Estimates, from a fitted model

Columns: ML-estimated modulus of rigidity [GPa]; ML-estimated hardness [HV]
Hf3GeC2 is 125 477
Dy2AlC is 49.1 449
SiS (Fm-3m) is 44.5 350
Rh5SiB2 is 79 969
TeAlCu2 is 26.6 261
AlRe2Si is 124 1226
Ti2S3 is 51 528
V1.97Ti0.03Al20.2 is 45.6 335